Estimates, from a fitted model

# ML-estimated formation enthalpy [eV per atom]; ML-estimated hardness [GPa]
NaTlS, -0.76, 0.46
Pd3Se, -0.19, 2.2
LiGaF4, -3.07, 3.1
FeF4, -2.03, 2.2
Mg3Sb4, -0.32, 2.0
Ir2Se3, -0.37, 5.9
Mg3Pt2O7, -1.88, 11
TeSeO5, -0.94, 3.5
As2Pd15, -0.20, 2.5
ErP0.9As0.1, -1.71, 6.7
Mn7Ga3, -0.18, 5.2
monoclinic LaNaO2 (space group P2_1/c), -2.96, 4.2
NaErF4, -4.00, 1.9
Mo0.39Pt2.61, -0.12, 2.1
orthorhombic RbAgS (space group Pnma), -0.80, 0.61
Gd3AsO7, -3.21, 7.6
Na2S7O22, -1.45, 2.0
hexagonal Ru7Au (space group P-6m2), 0.07, 3.6
cubic LaTi13 (space group Fm-3c), -0.01, 3.3
LiSO, -1.62, 2.7
orthorhombic Ca5P3 (space group Pnma), -1.24, 3.3
Cl9InSr3, -2.41, 0.8
Rb9Mg2AlH16, -0.34, 1.8
Ni11.23W1.77, -0.06, 4.7
Co3SO6, -1.45, 5.3
Fe2O, -0.80, 5.5
NbTiHf0.06V0.94, -0.03, 3.6
Ta2Se9, -0.51, 1.5
SmI, -1.25, 1.2
ZrGe, -0.92, 8
CaHoPt3, -1.06, 4.6
MgSb2S4, -0.67, 1.1